A fitted model's guesses for possibly hypothetical materials:

Na6CaTl3InCl12 in Cmcm, orthorhombic
functional: ML-r2SCAN+rVV10
electron effective mass: 0.86 m_e

LuBiGa2Mo2O12 in Pc
functional: ML-r2SCAN+U
electron effective mass: 2.19 m_e

BaZn2(SeO3)2I2 in R-3m, rhombohedral
functional: ML-r2SCAN meta-GGA
electron effective mass: 1.49 m_e

K3SnOF5 in Cm, monoclinic
functional: ML-r2SCAN meta-GGA
electron effective mass: 0.66 m_e

K2AgPu3O12 in C2/m, monoclinic
functional: ML-r2SCAN meta-GGA
electron effective mass: 3.7 m_e

NaLiCdTeS in P63/mmc
functional: ML-r2SCAN+rVV10
electron effective mass: 0.209 m_e

Ba4MgMnF14 in R3, rhombohedral
functional: ML-r2SCAN+U
electron effective mass: 23.1 m_e

FrLaSe2 in R-3m, rhombohedral
functional: ML-r2SCAN+rVV10
electron effective mass: 0.57 m_e